Estimates, from a fitted model

Table. ML-estimated Debye temperature [K].
NiSe0.17S1.83 410
ZrC$_{0.06}$N$_{0.94}$ 580
AlTe$_{2}$Tl (I$\bar{4}$2d) 150
OPt$_{1.96}$Hf$_{0.04}$Sn 190
Eu$_{2}$Mo$_{2}$O$_{9}$ 350
SrAl$_{0.42}$Ga$_{0.58}$Ge (P$\bar{6}$m2) 270
Sb$_{4}$S$_{3}$ 200
LaCu$_{2}$P$_{2}$Se$_{7}$ 210
AlTlHg$_{2}$S$_{4}$ 150
NaFe$_{6}$Ge$_{6}$ 400
Pr$_{4}$CdCu 170
Mo$_{3}$Re$_{2}$Ge$_{3}$ 360
Yb3CuWO6 340
Ga2CuPd3 290
Cu5Ru 340
LuGe$_{2}$Rh$_{2}$ 300
Zr$_{5}$Ga$_{4}$ 330
Zr$_{0.91}$Y$_{0.09}$Ni$_{2}$ 370
DyIn2Ir3 250
PrGeRh 250
RbTe2O6 340
Fe2.3SiNi0.7 430
Cu$_{2}$B$_{2}$S$_{5}$ (Cmcm) 340
Nb$_{5}$Pb$_{2}$Al 280
GeMo$_{4}$Fe$_{20}$ 430
Li$_{3}$Y$_{2}$Si$_{3}$Pd$_{6}$ 290
GdTa$_{2}$Ni 220
Rb$_{3}$Sm(SbTe$_{4}$)$_{2}$ 130
Ag$_{3}$BaBi$_{2}$ 140
Ta$_{0.494}$Hf$_{0.5}$V$_{0.0002}$Nb$_{0.0058}$C$_{0.96}$ (Fm$\bar{3}$m) 570
SbF5 (P63/mmc) 220
Co$_{1.7}$Mn$_{0.3}$CrGa 410